Estimated by a model fitted to DFT

When Na on Hf's site next to a vacancy of O in monoclinic HfO2 (P21/c) is calculated with ML-estimated DFT-HSE06 (remark: shallow levels aren't counted), the E(2+/1+) - E_VBM is 0.36 eV.